Estimates from a network trained on simulations for known or invented materials (not calculations):

[ML-r²SCAN+U] triclinic Br₃O₁₃V₈ (space group P1): spin polarisation of the current = 100 %